Machine-learning estimates for materials that may not exist:

crystal  theory  remark  result
amorphous Al39Ta26La18Si17 oxide  ML-HSE06  a learned potential made the glass  predicted Eg including tail states 5.25 eV
amorphous Ga48As52  ML-HSE06  a learned potential made the glass  predicted energy gap excluding band tails 1.95 eV
amorphous 43.7SiO2·41.4TiO2·14.9Ta2O5  ML-r²SCAN  a learned potential made the glass  predicted Eg including tail states 3.28 eV
amorphous As68Ta16Ti16 oxynitride with 29% N  ML-HSE06  a learned potential made the glass  predicted Eg including tail states 2.93 eV